Machine-learning estimates for materials that may not exist (not calculations)

Q: What does ML-r2SCAN give for Cu6CoSnTe8 (space group F-43m)?
A: The atomization energy per atom is 3.21 eV/atom.

Q: What does ML-r2SCAN give for Zn4SnSe2S3 (space group P4/nmm)?
A: The atomization energy per atom is 3.12 eV/atom.

Task: estimate the ML-r2SCAN+rVV10 result for rhombohedral La8Bi3Te4Se (space group R-3m).
Answer: atomization energy per atom 5.11 eV/atom

Q: What does ML-r2SCAN+rVV10 give for orthorhombic YAlS3 (space group Ama2)?
A: The atomization energy per atom is 5.24 eV/atom.

Q: What does ML-r2SCAN give for tetragonal Sr2ZnGa2PdAu4 (space group I-4m2)?
A: The atomization energy per atom is 3.44 eV/atom.

Task: estimate the ML-r2SCAN result for tetragonal NpInTe (space group P4/nmm).
Answer: atomization energy per atom 3.87 eV/atom

Task: estimate the ML-r2SCAN result for tetragonal Zr2HfPtC (space group P4/mmm).
Answer: atomization energy per atom 7.13 eV/atom

Task: estimate the ML-r2SCAN+rVV10 result for orthorhombic C5H8ClFO3 (space group P2_12_12_1).
Answer: atomization energy per atom 4.35 eV/atom

Task: estimate the ML-r2SCAN result for monoclinic P6NS2 (space group C2/m).
Answer: atomization energy per atom 3.59 eV/atom

Task: estimate the ML-r2SCAN result for orthorhombic KNaLa2Ag(BO3)3 (space group Ima2).
Answer: atomization energy per atom 6.06 eV/atom

Q: What does ML-r2SCAN give for Mn6Ca2P (space group P21/c)?
A: The atomization energy per atom is 3.19 eV/atom.

Task: estimate the ML-r2SCAN result for BaAg8S5 (space group P21/m).
Answer: atomization energy per atom 3.31 eV/atom

Q: What does ML-r2SCAN give for rhombohedral Pd3Sn2Te2 (space group R-3m)?
A: The atomization energy per atom is 3.68 eV/atom.

Task: estimate the ML-r2SCAN result for orthorhombic Ca2LaCd3 (space group Cmmm).
Answer: atomization energy per atom 2.26 eV/atom

Task: estimate the ML-r2SCAN result for Rb2NaCo2 (space group C2/c).
Answer: atomization energy per atom 2.10 eV/atom

Q: What does ML-r2SCAN give for tetragonal Ca2Pt4Si3Sb (space group I4/m)?
A: The atomization energy per atom is 5.27 eV/atom.